Within ML-r2SCAN+rVV10, monolayer MoSe2 supported on ZrSiS is found to have a work per unit area to rigidly separate the interface of 0.30 J/m^2.
Ni vacancy migration in NiGe2O5 (I4_1/amd, no. 141) (ion charge: 2, path: the easiest) was studied in ML-HSE06 on a learned potential's paths, where its activation barrier for hopping equals 1.40 eV.
HfP4HC3Br3 (P4_2/nnm, no. 134) was studied in ML-r²SCAN, where its bulk elastic modulus equals 19.6 GPa.
Within ML-r²SCAN, Zr2VPd9 (P4/mmm, no. 123) is found to have a formation energy from the elements of -0.66 eV atom⁻¹.
Within ML-HSE, C4Na4Mn3O10P2 (P-1, no. 2) is found to have a predicted energy band gap of 4.22 eV.
The (010) surface of Ca2TiO4 (Pnma, no. 62) (from the bulk band edges) was studied in ML-r²SCAN, where its valence band maximum below the vacuum level equals 6.00 eV.
Within ML-HSE, NaLiAs2Se2S2 (P-1, no. 2) is found to have a predicted energy band gap of 1.57 eV.
The (1-12) surface of BaRaLaBiO6 (P-1) (from the bulk band edges) was studied in ML-HSE, where its valence band maximum below the vacuum level equals 6.32 eV.